Estimated by a model fitted to DFT

Crystal  Method  Remark  Ideal work of separation [J m⁻²]
monoclinic ScNbO4(110)/monoclinic Cu2GeS3(010) interface  ML-r2SCAN+rVV10  -  0.9
tetragonal FePt(001)/tetragonal MgF2(101) interface  ML-r2SCAN+rVV10  this method failed a lab check: work of separation  0.9